Estimated by a model fitted to DFT

[ML-r²SCAN+rVV10] I4/mcm W5Si3(100) on Cmcm ZrSi(001): work of separation = 2.49 J/m²
[ML-r²SCAN+rVV10] hexagonal Cr2AlC(0001)/tetragonal Ti3Ge(101): work of separation = 4.53 J/m²
[ML-r²SCAN+rVV10] orthorhombic ZrGe2(021)/MoSi2-type TaNi2(110): work of separation = 3.2 J/m²
[ML-r²SCAN+rVV10] cubic V3Ge(110)/tetragonal ZnF2(110) (remark: this method failed a lab check: work of separation): work of separation = 2 J/m²
[ML-r²SCAN+rVV10] cubic MgPd(111)/cubic LuRh2(111): work of separation = 3.04 J/m²
[ML-r²SCAN+rVV10] cubic YPt3(111)/WC-type ZrTe(10-11): work of separation = 3.23 J/m²
[ML-r²SCAN+rVV10] α-V2C(010)/fcc Cu(110): work of separation = 3.44 J/m²
[ML-r²SCAN+rVV10] B2 VTc(110)/cubic LaN(100) (remark: this method failed a lab check: work of separation): work of separation = 2.07 J/m²
[ML-r²SCAN+rVV10] cubic LaRh2(111)/rhombohedral Ba3Nb2O8(0001) (remark: this method failed a lab check: work of separation): work of separation = 1.11 J/m²
[ML-r²SCAN+rVV10] Fm-3m Cu(110) on P63/mmc Ta3AlC2(0001): work of separation = 4 J/m²
[ML-r²SCAN+rVV10] R-3m LiPb(11-20) on P4/nmm InBi(001): work of separation = 0.59 J/m²
[ML-r²SCAN+rVV10] fcc Ni(100)/C49 ZrSi2(010): work of separation = 5.02 J/m²
[ML-r²SCAN+rVV10] cubic CaO(100)/cubic RbCl(100): work of separation = 0.37 J/m²
[ML-r²SCAN+rVV10] Fm-3m Al(100) on P63cm YInO3(10-10) (remark: this method failed a lab check: work of separation): work of separation = 1.73 J/m²
[ML-r²SCAN+rVV10] rhombohedral KLaO2(10-14)/tetragonal CuInS2(110): work of separation = 0.75 J/m²
[ML-r²SCAN+rVV10] P63/mmc Ta4AlC3(0001) on Pm-3n V3Ge(100): work of separation = 4.5 J/m²
[ML-r²SCAN+rVV10] tetragonal WB(112)/tetragonal Zr2Ni(101): work of separation = 4.29 J/m²
[ML-r²SCAN+rVV10] hexagonal Ti(10-10)/orthorhombic TiGe2(111): work of separation = 3.65 J/m²
[ML-r²SCAN+rVV10] L10 MnPt(110)/FeB-type ZrGe(001): work of separation = 3.28 J/m²
[ML-r²SCAN+rVV10] anti-ThCr2Si2-type Gd2BiO2(001)/hexagonal LiPd(0001): work of separation = 3 J/m²
[ML-r²SCAN+rVV10] trigonal MgO2H2(0001)/cubic LiBr(100): work of separation = 0.26 J/m²
[ML-r²SCAN+rVV10] P21/c Pd7Se2(001) on P42/n Hf3Ge(100): work of separation = 4.29 J/m²
[ML-r²SCAN+rVV10] orthorhombic Pd7Se4(010)/cubic PdCu3(100): work of separation = 2.52 J/m²
[ML-r²SCAN+rVV10] cubic ScSb(100)/olivine-type BeAl2O4(010) (remark: this method failed a lab check: work of separation): work of separation = 0.93 J/m²
[ML-r²SCAN+rVV10] Ca(111)/SiC(110) (zinc blende structure) interface (remark: this method failed its lab check): work of separation = 2.35 J/m²
[ML-r²SCAN+rVV10] C15 NdPt2(100)/rhombohedral LaAlO3(01-12) (remark: this method failed a lab check: work of separation): work of separation = 2.84 J/m²
[ML-r²SCAN+rVV10] C49 ZrSi2(021)/hexagonal Tc(10-11): work of separation = 4.58 J/m²
[ML-r²SCAN+rVV10] C15 YRh2(111)/cubic ZnS(110) (remark: this method failed a lab check: work of separation): work of separation = 1.95 J/m²
[ML-r²SCAN+rVV10] fcc Cu(100)/hexagonal MnTe(10-10) (remark: this method failed a lab check: work of separation): work of separation = 1.21 J/m²
[ML-r²SCAN+rVV10] cubic LaRu2(100)/bcc Nb(100): work of separation = 4.51 J/m²
[ML-r²SCAN+rVV10] CsCl-type HoHg(110)/cubic InP(110) (remark: this method failed a lab check: work of separation): work of separation = 1.73 J/m²
[ML-r²SCAN+rVV10] Au(001)/B-terminated ScB2(0001) (aluminium diboride structure) interface (remark: this method has passed no lab check, and failed one on pairs that react): work of separation = 3.07 J/m²